ML estimates for real and hypothetical materials:

[ML-HSE06+SOC] junction between InGaAs (In fraction 0.625) and In0.875Ga0.125As0.375P0.625 (substrate: InP(001)) (remark: this method failed a lab check): electron barrier from the first layer into the second = 0.22 eV
[ML-HSE06+SOC] ZnS0.625Te0.375/Ge0.96875Sn0.03125 on Zn0.625Cd0.375Se(001) (remark: this method failed a lab check): electron barrier from the first layer into the second = -0.46 eV
[ML-HSE06+SOC] junction between SiGe (Ge fraction 0.3125) and SiSn (Sn fraction 0.09375) (substrate: Ge(001)) (remark: this method failed a lab check): electron barrier from the first layer into the second = -0.05 eV
[ML-HSE06+SOC] GaAs/ZnSe0.6875Te0.3125 on In0.5625Ga0.4375Sb(001) (remark: this method failed a lab check): electron barrier from the first layer into the second = 0.70 eV